# Estimates from a network trained on simulations for materials that may not exist (not calculations)

[ML-r2SCAN+rVV10] C₈H₂₄P₆BiN₂RbS₁₂ [No. 148]: effective mass of holes = 7.4 m₀
[ML-r2SCAN+rVV10] Sn₆Bi₆Te₅S₁₀ [No. 1]: effective mass of holes = 0.47 m₀
[ML-r2SCAN+U] CuCo2AuO4 [R-3m]: effective mass of holes = 1.59 m₀
[ML-r2SCAN+rVV10] ScP₂H₁₉C₂₀O₅F₄ [No. 2]: effective mass of holes = 12.9 m₀
[ML-r2SCAN] Ca2GaVO6 [R3c]: effective mass of holes = 2.44 m₀
[ML-r2SCAN+rVV10] C₉H₁₄F₄ [No. 2]: effective mass of holes = 10.2 m₀
[ML-r2SCAN] ScGeO₂(BO₃) [No. 58]: effective mass of holes = 3.23 m₀
[ML-r2SCAN] YZr3F15 [P-1]: effective mass of holes = 23.4 m₀